Compound  Space group  Method  Result
MgRh2Sb  P3m1  ML-r2SCAN  plasma energy 4.35 eV
IrTi4Zn3  I4/mmm  ML-r2SCAN  plasma energy 2.40 eV
P3SSc4  Cmmm  ML-r2SCAN  plasma energy 4.10 eV
Ga8Mg10Rb2Sr  P-43m  ML-r2SCAN  plasma energy 2.74 eV
Sr4Sc2Fe2AgPd18  I4/mmm  ML-r2SCAN  plasma energy 2.97 eV
Sr2SiInF  P21/m  ML-r2SCAN+rVV10  plasma energy 1.36 eV
C9N8P4Ti24  R-3m  ML-r2SCAN+rVV10  plasma energy 2.54 eV
NSb5Sc6  C2/m  ML-r2SCAN  plasma energy 2.12 eV
Rh2NiGe  P42/mmc  ML-r2SCAN  plasma energy 3.53 eV
LaNi4Y2Zn2  C2/m  ML-r2SCAN  plasma energy 3.40 eV
Zr3AgC  Cmcm  ML-r2SCAN  plasma energy 2.78 eV
NbZrRuB  Pmmm  ML-r2SCAN  plasma energy 4.09 eV
Ga2GeSc  P4/mmm  ML-r2SCAN  plasma energy 7.39 eV
Ge2LaMgPt  I-4m2  ML-r2SCAN  plasma energy 3.89 eV
La2TiN3  C2/c  ML-r2SCAN  plasma energy 1.90 eV
Au5Pd4Ga  P4/mmm  ML-r2SCAN  plasma energy 5.66 eV
Au3Cu2InSc4Zr2  P4/mmm  ML-r2SCAN  plasma energy 3.61 eV
Sc4SnTe4  C2/m  ML-r2SCAN  plasma energy 1.45 eV
GaIn2Ti  I4/mmm  ML-r2SCAN, from the Fermi surface  average plasma frequency 3.91 eV
Al3RuZr  Pm-3m  ML-r2SCAN  plasma energy 3.42 eV
Co2IrO12Pt2Te  P4_2nm  ML-r2SCAN+U  plasma energy 0.66 eV
AuIr2Pd  Amm2  ML-r2SCAN  plasma energy 5.06 eV
Li3VGe3Pt3W2  Pnma  ML-r2SCAN, from the Fermi surface  average plasma frequency 1.72 eV
Cd11MgSr  C2/m  ML-r2SCAN  plasma energy 5.31 eV
C3Hf4Si  P6_3/mmc  ML-r2SCAN  plasma energy ħω_p (r2SCAN) 4.42 eV
MgPt2Al5  Immm  ML-r2SCAN  plasma energy 5.42 eV
Al5MnPd4  P4/mmm  ML-r2SCAN  plasma energy 5.64 eV
TaWZn4  F-43m  ML-r2SCAN  plasma energy 3.48 eV
B14Ir2Sm2V5  P422  ML-r2SCAN  plasma energy ħω_p (r2SCAN) 2.09 eV
Cu2ScY2  Immm  ML-r2SCAN  plasma energy 2.95 eV
AcZrCu2SnSb2  P4/nmm  ML-r2SCAN  plasma energy 3.39 eV
HfBeB6  P-6m2  ML-r2SCAN  plasma energy 4.42 eV